Properties predicted by machine learning for materials that may not exist (not calculations).

At the ML-DFT-r2SCAN level, CrMn2Te3 [Ibam, #72] shows a hole effective mass of 1.29 m₀. At the ML-DFT-r2SCAN level, O18Sn5Sr4TiZn2 [Amm2, #38] shows a modulus of rigidity of 63 GPa. At the ML-r2SCAN+rVV10 level, monolayer WSi2N4 on MoSi2(110) shows an ideal work of separation (unrelaxed) of 0.37 J/m^2. At the ML-DFT-r2SCAN level, PPt5Zn [P4/mmm, #123] shows a free-carrier plasma frequency of 4.48 eV.